Every entry in this file is a machine-learned estimate of what the listed functional would return, not a calculated or measured result. Some random noise has been added.

ML-HSE06 hybrid DFT binding energy of the added interstitial for a cluster of three Bi substituted next to a vacancy in diamond cubic Si (Fd-3m, No. 227) after capturing an interstitial hafnium atom (remark: all defects neutral): about 1.2 eV.
Within ML-r2SCAN meta-GGA, the interface segregation energy (referenced to the dopant inside the semiconductor, negative if the best interface site attracts it) for NbGe₂ (CrSi2 type) on Si(110) with an extra nitrogen atom between lattice sites at the interface (remark: an idealized interface) comes to about -1.3 eV.
System: Y₂SiO₅(-111) covered first with 2.6e14 chromium atoms per square centimetre and then with Au(111) (remark: this method failed a lab check: a work of adhesion's change between two substrates); functional: ML-r²SCAN+rVV10; film-substrate work of separation (including relaxation, with the impurity remaining on the surface where it is more stable): about 1.5 J/m².
With exchange and correlation described by ML-HSE06 hybrid DFT, the binding energy (positive if they attract) (between neutral defects) for the Moᵢ-Feᵢ complex in cuprite Cu₂O is 3.0 eV.
Going by ML-r2SCAN meta-GGA, the dopant segregation energy for bismuth on a host lattice site at the boundary between Si(001) and a film of La₂Ni₃ (relaxed from COD 1540869) (remark: an idealized interface) should be -1.61 eV.
Q: What is the ML-r2SCAN meta-GGA solute segregation energy (energy with the dopant at its preferred interface site less that with it in the semiconductor) for V₅Si₃ (relaxed from COD 1539602) on SiGe(001) with an extra nickel atom between lattice sites at the interface (remark: an idealized interface)? A: -2.3 eV.
This section concerns fluorine incorporated on the silicon sublattice paired with niobium in an interstitial position in zinc-blende Si0.5Ge0.5 (an ordered alloy), whose pairing energy (positive = bound) for neutral defects in ML-HSE06 hybrid DFT is about 2.47 eV.
ML-HSE06 hybrid DFT predicts the interstitial trapping energy (energy before capture minus energy after, neutral charge states throughout) for the dopant-decorated vacancy Bi2V in α-germanium after capturing interstitial copper to be 2.2 eV.
For a pair of adjacent defects in ML MoTe₂ comprising an extra nickel atom on the monolayer and the chlorine adatom, the pair dissociation energy (energy needed to split the neutral pair into isolated neutral defects) at the ML-HSE06 hybrid DFT level of theory is 1.9 eV.
The impurity-modified work of separation obtained with ML-r²SCAN+rVV10 for Cr(110) in contact with CaF₂(111) across an interface containing 5.9 atoms/nm² of hydrogen (remark: this method failed a lab check: a work of adhesion's change between two substrates) is about 0.4 J/m².
The E$_b$ (positive if bound) for neutral pair from neutral constituents obtained with ML-HSE06 hybrid DFT for a nearest-neighbor Pt$_{\mathrm{Ge}}$–Ti$_{\mathrm{Ge}}$ pair in Ge is 1.1 eV.
Density functional theory with ML-HSE06 hybrid DFT puts the total cluster binding energy for a dopant-vacancy complex of composition MgAs3V in diamond-cubic Ge (Fd-3m) (remark: all defects neutral) at 6.4 eV.
If ML-HSE06 hybrid DFT is used for the Zr_B-Ta_i complex in cubic boron arsenide (F-43m), the resulting binding energy of the complex (neutral pair from neutral constituents, positive if bound) is about 1.6 eV.
ML-HSE06 hybrid DFT | the complex formed by the Fe interstitial and the Mo interstitial in rutile (titanium dioxide) | binding energy for neutral defects (positive = bound) | 0.12 eV
Entry for V(110) on NiSi₂(110) with 2.4 atoms of oxygen per square nanometre trapped beneath the film (remark: this method has passed no lab check, and failed one on pairs that react): ML-r²SCAN+rVV10 relaxed adhesion energy (work per area to split the interface, minimized over which surface keeps the impurity) = 3.4 J/m².
According to ML-HSE06 hybrid DFT, the binding energy (positive if they attract) (between neutral defects) for a Ta–C defect pair (Taᵢ–C_Ge) in diamond-cubic germanium equals about 1.3 eV.
